Approximate values: calculated results with some random noise added.

Applied to the Rh Σ11(113) GB with S substituted at its most open site, approximate DFT (r2SCAN) gives the segregation energy per point defect as about -1.00 eV.
The entry for Al on Sn's site next to a vacancy of O in rutile SnO2 (P42/mnm) records the approximate DFT (r2SCAN) lowest obtained energy ΔE_min at 4.67 Å defect spacing and charge +1, measured from the closest-pair configuration as about 0.7 eV.
At the approximate hybrid DFT (HSE06) level, the donor ionization energy (+/0) for O on C's site next to a vacancy of Si in 3C-SiC (F-43m) is 1.06 eV.
In approximate DFT (r2SCAN), the partitioning energy (bulk Ge minus bulk Si) associated with the Cu interstitial at the interface between Ge and the Si(001) substrate (areal density 1.69 × 10¹⁴ cm⁻²) (remark: another sort of site lies lower) is about 0.72 eV.
If approximate DFT (r2SCAN) is used for Ba-doped Au at 550 K, the resulting free energy of solute segregation to grain boundaries is about -1.89 eV.
For beryllium interstitial migration in β-gallium oxide (doubly positive), the approximate hybrid DFT (HSE06) migration energy (Em) parallel to [0 1 0] is about 0.96 eV.
Note that the approximate HSE06 + spin-orbit coupling conduction band offset Ec(second layer) − Ec(first layer) for AlSb/AlSb₀.₇₅As₀.₂₅ on a (001) InAs substrate is about 0.11 eV.
For nickel-vacancy-assisted migration of nickel-site titanium in nickel (Ni), we find the approximate DFT (r2SCAN) energy of vacancy formation to be about 1.61 eV.
